Task: estimate the ML-r2SCAN result for LaAu (Pnma).
Answer: atomization energy per atom 4.6 eV per atom

Task: estimate the ML-r2SCAN result for Pd$_3$AsSb$_2$ (Cmc2$_1$).
Answer: atomization energy per atom 3.7 eV per atom

Task: estimate the ML-r2SCAN result for Cu$_2$SbO$_3$(PO$_4$) (Cm).
Answer: atomization energy per atom 4.6 eV per atom

Task: estimate the ML-r2SCAN result for SrMg$_2$Zn$_2$O$_5$ (Amm2).
Answer: atomization energy per atom 4.6 eV per atom

Task: estimate the ML-r2SCAN result for TaCo4Sn3Pd4 (Cmce).
Answer: atomization energy per atom 4.6 eV per atom

Q: What does ML-r2SCAN give for WMn$_2$Ir (P2/m)?
A: The atomization energy per atom is 5.6 eV per atom.

Task: estimate the ML-r2SCAN result for TiGe$_{53}$ (F-43m).
Answer: atomization energy per atom 3.9 eV per atom

Q: What does ML-r2SCAN+rVV10 give for Mg3ZnSc8Se16 (P-4m2)?
A: The atomization energy per atom is 4.8 eV per atom.

Q: What does ML-r2SCAN give for YbNi (Pm-3m)?
A: The atomization energy per atom is 3.6 eV per atom.

Task: estimate the ML-r2SCAN result for Al$_4$Mo (P2$_1$3).
Answer: atomization energy per atom 4.1 eV per atom

Task: estimate the ML-r2SCAN result for Na2Sb(SO4)F3 (P-1).
Answer: atomization energy per atom 4.1 eV per atom

Task: estimate the ML-r2SCAN result for Ta$_2$MnCoSb$_6$Ir$_3$ (P6$_3$mc).
Answer: atomization energy per atom 4.9 eV per atom